formula  symmetry  system  functional  remark  result
tetragonal Cu1 Dy1 Sb2  P4/nmm, No. 129  -  ML-r2SCAN  -  incompressibility 76 GPa
triclinic Li1 O8 Pr1 Se2  P1̄, No. 2  native O interstitial  ML-r2SCAN with HSE06 band edges  further charges may be stable; 4f levels left out  acceptor ionization energy (0/−1) 3.16 eV
MgNbO4  Cmmm  neutral O vacancy, O-rich  ML-r2SCAN  -  formation energy E_f -0.14 eV
orthorhombic Ba1 Cu1 F6 Pd1  Aea2, No. 41  T = 300 K  ML-r2SCAN  -  monoisotopic lattice thermal conductivity 1.31 W m⁻¹ K⁻¹
Y3MoO7  P212121  -  ML-r2SCAN+U and HSE06  -  high-frequency dielectric constant 4.41
triclinic Be₂Zn(H₂P₂O₇)₂·2H₂O  P1̄, No. 2  native H interstitial, optimal growth conditions for forming the defect  ML-r2SCAN with HSE06 band edges  further charges may be stable  defect formation energy with EF halfway between the VBM and CBM 1.46 eV
tetragonal ordered Mg₀.₄Cd₀.₆Se  I4̄m2, No. 119  Cd antisite on the Se site  ML-DD-RSH-CAM  further charges may be stable  trap level Et − Ev (+1/0) 2.25 eV
WMo2Se2S4  P-6m2  -  ML-r2SCAN+rVV10  -  predicted Eg 0.82 eV